Q: What does ML-r²SCAN+rVV10 with HSE06 band edges give for F-43m CdS(110) on F-43m ScPdSb(110)?
A: The valence band offset of the film with respect to the substrate is -2.24 eV.

Task: estimate the ML-r²SCAN+rVV10 with HSE06 band edges result for P63/mmc TlInS2(0001) on I4/mmm Bi2O2Se(101), fit 3.
Answer: valence band offset of the film with respect to the substrate 0.76 eV

Q: What does ML-r²SCAN+rVV10 with HSE06 band edges give for a R-3m NaScO2 (0001)/F-43m CdTe (110) junction?
A: The valence band offset of the film with respect to the substrate is 0.44 eV.

Task: estimate the ML-r²SCAN+rVV10 with HSE06 band edges result for a Fm-3m CaCl2 (111)/F-43m AlP (110) junction.
Answer: valence band offset of the film with respect to the substrate -2.55 eV

Q: What does ML-r²SCAN+rVV10 with HSE06 band edges give for an I-42d AgAlS2 (101)/I-42d CuGaSe2 (110) junction?
A: The valence band offset of the film with respect to the substrate is -1.01 eV.

Task: estimate the ML-r²SCAN+rVV10 with HSE06 band edges result for a Fm-3m CaTe (100)/Fm-3m LiF (100) junction.
Answer: valence band offset of the film with respect to the substrate 5.85 eV

Task: estimate the ML-r²SCAN+rVV10 with HSE06 band edges result for a Pm-3m TlCl (110)/C2/m Al2O3 (100) junction.
Answer: valence band offset of the film with respect to the substrate 1.50 eV

Q: What does ML-r²SCAN+rVV10 with HSE06 band edges give for a C222_1 Y3TaO7 (010)/R-3m GeSb2Te4 (0001) junction?
A: The valence band offset of the film with respect to the substrate is -2.39 eV.